| crystal | space group | system | method | directionally averaged tensile surface stress [N/m] |
|---|---|---|---|---|
| PdAu₄Ni₂ (221) surface | Cmmm | - | ML-r2SCAN | 2.28 |
| BiCuTe (110) surface | P2₁3 | - | ML-r²SCAN+rVV10 | 0.50 |
| ordered CsGaSi₀.₂₅Ge₀.₇₅O₄ (0001) surface | P-3m1 | - | ML-r2SCAN | 0.07 |
| TaZn3 | Pm-3m | (111) surface | ML-r2SCAN | 1.45 |
| PrAuGa (100) surface | C2/m | - | ML-r2SCAN | 0.74 |
| TlPbTeO₆ (11-1) surface | C2/c | - | ML-r2SCAN | 0.57 |
| PtP2 | Pa-3 | (110) surface | ML-r2SCAN | 1.30 |
| Si | C2/m | (20-1) surface | ML-r2SCAN | 0.23 |
| CaYRu4 | Cmmm | (111) surface | ML-r2SCAN | 1.97 |
| NbCoAs (001) surface | Pnma | - | ML-r2SCAN | 2.87 |
| ZrAlFe5O9 | C2/c | (11-1) surface | ML-r2SCAN | 0.60 |
| AgNiCoF₆ (100) surface | C2/c | - | ML-r²SCAN+U | -0.04 |